Source of all values: a machine-learned model estimating the named method's output, not calculations or measurements. Some random noise has been added.

With ML-predicted DFT-r2SCAN, the bulk-to-interface segregation energy for a single Na interstitial at the buried interface of NiGa (CsCl type)-covered Si(001) (remark: an idealized interface) is -1.9 eV.
When one O atom in an interstitial position placed at the Mo-on-Si(110) interface (remark: an idealized interface) is treated with ML-predicted DFT-r2SCAN, the segregation energy per dopant atom is -0.2 eV.
The ML-predicted DFT-r2SCAN number for the interface segregation energy (lowest-energy interface site minus semiconductor bulk site) of an interstitial Pd atom at the IrGa/Si(111) interface (remark: an idealized interface) is -1.46 eV.
Our ML-predicted DFT-r2SCAN estimate of the interface segregation energy (lowest-energy interface site minus semiconductor bulk site) for the La2Ni3 (relaxed from COD 1540869)/Si(110) heterointerface hosting the Zr_i defect (remark: an idealized interface) is about -2.1 eV.
With exchange and correlation described by ML-predicted DFT-r2SCAN, the interface segregation energy (referenced to the dopant inside the semiconductor, negative if the best interface site attracts it) for one Se atom in place of a host Si atom at the interface of Si(111) with an overlayer of V3Pt (remark: an idealized interface) is -1.22 eV.
Modelling Te on a host lattice site at the PtGa2/SiGe(110) interface (remark: an idealized interface) with ML-predicted DFT-r2SCAN, one finds that the segregation energy (best interface site versus semiconductor bulk, negative values favour pile-up) is -1.85 eV.
The ML-predicted DFT-r2SCAN functional places the dopant segregation energy (best interface site relative to the semiconductor interior, negative if the interface is preferred) for a substitutional Zn atom at the buried interface of IrO2-covered Si(110) (remark: an idealized interface) at -1.1 eV.
The ML-predicted DFT-r2SCAN prediction for the bulk-to-interface segregation energy of a single Cl interstitial in the interfacial region of a-Ga2O3/Si3Ge(001) (remark: an idealized interface; a learned potential made the glass) is about -2.85 eV.
If ML-predicted DFT-r2SCAN is used for Se on a host lattice site in the interfacial region of Os/Si(111) (remark: an idealized interface), the resulting segregation energy (final minus initial energy as the dopant leaves the semiconductor interior for the best interface site) is about -1.9 eV.
In this work, the interface segregation energy (referenced to the dopant inside the semiconductor, negative if the best interface site attracts it) for interstitial Ag at the Si(111) face beneath a layer of Ir2Si (Co2Si type) (remark: an idealized interface) at the ML-predicted DFT-r2SCAN level is about -2.8 eV.
For reference, the ML-predicted DFT-r2SCAN interface segregation energy for an interstitial Ni atom at the buried interface of VGe2-covered Si(111) (remark: an idealized interface) is about -1.5 eV.
Note that the ML-predicted DFT-r2SCAN segregation energy (best interface site versus semiconductor bulk, negative values favour pile-up) for Si at a site normally held by Ge located at the Ge(111)/Nb3Ge (A15) boundary (remark: an idealized interface) is -0.67 eV.
Turning to the Pt_i defect at the buried interface of Ni-covered Si(001) (remark: an idealized interface), the ML-predicted DFT-r2SCAN solute segregation energy (energy with the dopant at its preferred interface site less that with it in the semiconductor) amounts to -2.38 eV.
System: a single C interstitial at the buried interface of Mo-covered Ge(001) (remark: an idealized interface); functional: ML-predicted DFT-r2SCAN; interfacial segregation energy: -1.50 eV.
The ML-predicted DFT-r2SCAN prediction for the interface segregation energy of an extra Zn atom between lattice sites at the interface of SiGe(001) with an overlayer of Y3Si5 (remark: an idealized interface) is about -2.7 eV.
